MgCdO2 (R-3m)
functional: ML-r²SCAN
T_D derived from the average phonon frequency: 579 K

tetragonal Cd2Ag2SrO4 (P4/nbm)
functional: ML-r²SCAN
T_D derived from the average phonon frequency: 434 K

monoclinic AgB2AsSe6 (C2/c)
functional: ML-r2SCAN+rVV10
T_D derived from the average phonon frequency: 423 K

orthorhombic SnCBi (Pnma)
functional: ML-r²SCAN
T_D derived from the average phonon frequency: 500 K